Estimated by a model fitted to DFT

According to ML-predicted HSE06 hybrid DFT, In on Zn's site next to Sn on Zn's site in zinc-blende ZnSe in F-43m has a pair binding energy (neutral defects, energy released on pairing) of 0.17 eV. According to ML-HSE06 hybrid DFT, interstitial Ni next to interstitial Si in diamond cubic Si in Fd-3m has a pair binding energy (neutral defects, energy released on pairing) of 0.79 eV. According to estimated HSE06 hybrid DFT, a pair made of Na at an interstitial site and B on the Si site in beta-silicon nitride (remark: shallow levels aren't counted) has a transition level ε(1+/0) measured from the VBM of 0.26 eV. At the estimated HSE06 hybrid DFT level, a pair made of K at an interstitial site and Sc on the Al site in alpha-alumina shows a pair binding energy (Sc_{Al}× + Kᵢ• -> (Sc_{Al}–Kᵢ)•, energy released on pairing) of 0.19 eV. At the ML-predicted HSE06 hybrid DFT level, a pair made of O at an interstitial site and Li on the B site in c-boron nitride (remark: shallow levels aren't counted) shows a transition level ε(1+/0) measured from the VBM of 0.52 eV. According to estimated HSE06 hybrid DFT, a pair made of Zr on the Cu site and Ge on the Cu site in cuprite cuprous oxide (remark: shallow levels aren't counted) has a transition level ε(1+/0) measured from the VBM of 1.21 eV. According to ML-HSE06 hybrid DFT, a pair made of a native O interstitial and a vacancy on the Hf sublattice in ferroelectric orthorhombic hafnium oxide (remark: shallow levels aren't counted) has a transition level ε(2-/4-) measured from the VBM of 2.31 eV. At the ML-HSE06 hybrid DFT level, a pair made of Cl at an interstitial site and Ge on the Sn site in rutile tin dioxide shows a pair binding energy (Ge_{Sn}× + Clᵢ•• -> (Ge_{Sn}–Clᵢ)••, energy released on pairing) of 0.49 eV. At the surrogate HSE06 hybrid DFT level, a pair made of Te on the N site and As on the N site in gallium nitride (GaN) (remark: shallow levels aren't counted) shows a transition level ε(3+/2+) measured from the VBM of 0.53 eV. At the estimated r2SCAN meta-GGA level, Caᵢ diffusion in gallium antimonide (GaSb) (charge state +2) shows a migration barrier of 1.28 eV. According to ML-predicted HSE06 hybrid DFT, a pair made of Li at an interstitial site and Si on the Zn site in zinc oxide (ZnO) has a pair binding energy (Si_{Zn}•• + Liᵢ• -> (Si_{Zn}–Liᵢ)•••, energy released on pairing) of -1.03 eV. At the estimated HSE06 hybrid DFT level, a pair made of Y on the Ga site and P on the Zn site in IGZO (InGaZnO₄) in P2/m (ordered arrangement of the alloy atoms) shows a pair binding energy (P_{Zn}••• + Y_{Ga}× -> (P_{Zn}–Y_{Ga})•••, energy released on pairing) of 0.23 eV. At the surrogate HSE06 hybrid DFT level, a pair made of Ge on the Si site and Cd on the Si site in alpha-quartz silica shows a pair binding energy (Cd_{Si}• + Ge_{Si}× -> (Cd_{Si}–Ge_{Si})•, energy released on pairing) of 0.21 eV. According to ML-r2SCAN meta-GGA, Siᵢ diffusion in bixbyite indium oxide (charge state +2) has a migration barrier of 1.56 eV. According to estimated HSE06 hybrid DFT, a pair made of F on the Si site and Cl on the C site in 4H-silicon carbide in P6₃mc (remark: shallow levels aren't counted) has a transition level ε(4+/3+) measured from the VBM of 0.2 eV. According to ML-predicted HSE06 hybrid DFT, a pair made of Na on the In site and Fe on the Ga site in CuAu-type In₀.₅Ga₀.₅As (ordered arrangement of the alloy atoms) has a pair binding energy (Fe_{Ga}× + Na_{In}′ -> (Fe_{Ga}–Na_{In})′, energy released on pairing) of 0.25 eV. At the ML-r2SCAN meta-GGA level, vacancy-mediated Mn diffusion on the C sublattice in rock-salt tantalum carbide shows a migration barrier of 4.12 eV. At the ML-predicted HSE06 hybrid DFT level, a pair made of O at an interstitial site and a substitutional S dopant in germanium (Ge) shows a pair binding energy (S_{Ge}× + Oᵢ× -> (S_{Ge}–Oᵢ)×, energy released on pairing) of 0.62 eV. At the ML-predicted r2SCAN meta-GGA level, vacancy-mediated Hf diffusion on the W sublattice in tungsten (W) shows a migration barrier of 2.02 eV. According to surrogate r2SCAN meta-GGA, vacancy-mediated Y diffusion on the Ti sublattice in anatase titanium dioxide (charge state -5) has a migration barrier of 2.28 eV. At the surrogate r2SCAN meta-GGA level, Geᵢ diffusion in indium phosphide (InP) (charge state 0) shows a migration barrier of 0.8 eV. At the ML-HSE06 hybrid DFT level, Ge on Zr's site next to W on Zr's site in monoclinic ZrO2 in P21/c (remark: shallow levels aren't counted) shows a transition level ε(1-/2-) measured from the VBM of 3.99 eV. At the ML-r2SCAN meta-GGA level, Ptᵢ diffusion in aluminum nitride (AlN) (charge state +2) shows a migration barrier of 1.67 eV. According to ML-estimated HSE06 hybrid DFT, Ca on Zr's site next to La on Hf's site in HfZrO4 in Pc (an ordered alloy) (remark: shallow levels aren't counted) has a transition level ε(1+/0) measured from the VBM of 0.7 eV. At the ML-estimated HSE06 hybrid DFT level, C on Ga's site next to Zr on Ga's site in β-Ga2O3 in C2/m shows a pair binding energy (C_{Ga}• + Zr_{Ga}• -> (C_{Ga}–Zr_{Ga})••, energy released on pairing) of 0.06 eV. According to ML-r2SCAN meta-GGA, Alᵢ diffusion in zinc-blende ZnS (charge state +3) has a migration barrier of 1.59 eV. According to estimated r2SCAN meta-GGA, Oᵢ diffusion in gallium arsenide (GaAs) (charge state -2) has a migration barrier of 1.71 eV. According to ML-r2SCAN meta-GGA, Biᵢ diffusion in hexagonal lanthanum oxide (charge state +5) has a migration barrier of 1.78 eV. According to ML-HSE06 hybrid DFT, a pair made of Sn on the Si site and Al on the Ge site in zinc-blende Si₀.₅Ge₀.₅ (ordered arrangement of the alloy atoms) has a pair binding energy (Fermi energy at the valence band edge, energy released on pairing) of 0.06 eV. According to estimated HSE06 hybrid DFT, Mo on Ge's site next to interstitial Na in α-quartz GeO2 in P3121 has a pair binding energy (Mo_{Ge}• + Naᵢ• -> (Mo_{Ge}–Naᵢ)••, energy released on pairing) of -0.47 eV. According to ML-HSE06 hybrid DFT, Nᵢ diffusion in gallium phosphide (GaP) (charge state -2) has a migration barrier of 1.41 eV. According to ML-estimated HSE06 hybrid DFT, As on W's site next to interstitial Mn in 2H-WS2 in P63/mmc has a pair binding energy (Fermi energy at the valence band edge, energy released on pairing) of 1.08 eV.